{"compound": "tetragonal Sc₃Si₂Zn", "space_group": "P4/mmm, tetragonal", "method": "ML-r²SCAN", "K_0 [GPa]": 91}
{"compound": "cubic LaZrNbIrAu₂", "space_group": "F4̄3m, cubic", "method": "ML-r²SCAN", "K_0 [GPa]": 133}
{"compound": "Ba9SnPd9W2", "space_group": "Cmcm", "method": "ML-r²SCAN", "K_0 [GPa]": 35.9}
{"compound": "trigonal Sc₄CuTi₂In", "space_group": "P3m1, trigonal", "method": "ML-r²SCAN", "K_0 [GPa]": 77}
{"compound": "rhombohedral PtSi₆₄", "space_group": "R3̄m, rhombohedral", "method": "ML-GGA-PBEsol", "K_0 [GPa]": 93}
{"compound": "rhombohedral Bi₈Pd₃O", "space_group": "R3̄m, rhombohedral", "method": "ML-r²SCAN+rVV10", "K_0 [GPa]": 60}
{"compound": "tetragonal MgZr₆Ta₆C₁₀N", "space_group": "I4̄m2, tetragonal", "method": "ML-GGA-PBEsol", "K_0 [GPa]": 254}
{"compound": "rhombohedral Mn₃Al₃Fe₁₀Ni₃Rh₅", "space_group": "R3̄m, rhombohedral", "method": "ML-r²SCAN", "K_0 [GPa]": 180}
{"compound": "La2FePt3Ga4", "space_group": "P-4m2", "method": "ML-r²SCAN", "K_0 [GPa]": 117}
{"compound": "monoclinic Y₄PtPTe₂", "space_group": "P2/m, monoclinic", "method": "ML-r²SCAN", "K_0 [GPa]": 70}
{"compound": "orthorhombic Ir₄Ga₅P", "space_group": "Pna2₁, orthorhombic", "method": "ML-r²SCAN", "K_0 [GPa]": 186}
{"compound": "monoclinic RbHgAlTe₃", "space_group": "C2/c, monoclinic", "method": "ML-r²SCAN", "K_0 [GPa]": 18.8}
{"compound": "Fr2KScI6", "space_group": "Fm-3m", "method": "ML-r²SCAN", "K_0 [GPa]": 14.0}
{"compound": "trigonal SrMgAl₂ZnSi", "space_group": "P3m1, trigonal", "method": "ML-r²SCAN", "K_0 [GPa]": 57}
{"compound": "tetragonal Al₂VPd", "space_group": "P4₂/mmc, tetragonal", "method": "ML-r²SCAN", "K_0 [GPa]": 134}
{"compound": "hexagonal Hf₆CoBi₂", "space_group": "P6̄2m, hexagonal", "method": "ML-r²SCAN+rVV10", "K_0 [GPa]": 127}